Estimates, from a fitted model

Columns: ML-estimated refractive index; ML-estimated volume per atom [Å³]; ML-estimated bandgap [eV]; ML-estimated thermal conductivity [W/(m K)]; ML-estimated bulk modulus K [GPa]
ZnK₂Br₄H₄O₂ 1.62, 21.0, 5.53, 0.73, 14.7
Hf₃Sr₄H₄NF₂₁ 1.49, 12.59, 7.67, 1.18, 54
In₅Gd₃O₁₂ 2.02, 13.73, 3.80, 5.8, 158
rubidium hexabromoplatinate(IV) 2.06, 31.6, 1.81, 0.65, 13.9
Mg0.056Hf0.0532Zr0.0028Ga0.888N 2.34, 11.86, 3.35, 16.3, 185
GdAl2S4Cl (P-1) 2.22, 22.0, 3.30, 1.48, 47.2
dimolybdenum pentoxide 2.10, 15.02, 1.45, 4.91, 41.7
Ca0.1Mg0.9Br3 1.91, 28.6, 3.77, 0.93, 17.5
Sn₃Cs₂I₁₀ 2.35, 45.2, 2.06, 0.303, 10.9
CuH₂ 2.44, 7.43, 2.93, 5.9, 60
HgCsSeBr 2.05, 36.4, 2.74, 0.349, 13.9
NaSiNO 1.71, 11.78, 5.61, 7.2, 100
LiBrO₃ 1.71, 13.27, 5.66, 1.43, 30.4
RbSbO₂ 1.83, 21.0, 2.96, 1.55, 26.0
SbZn₂O₆P 1.86, 12.85, 3.96, 1.67, 65
Re₃Mg₃Cr₂O₁₂ (Ia3̄d) 2.31, 10.75, 1.32, 4.73, 159